Approximate values from a learned model for known or invented materials (not first-principles results).

Crystal; Theory; Interface energy [J/m^2]
titanium carbide on top of indium phosphide (110); ML-r²SCAN; 0.6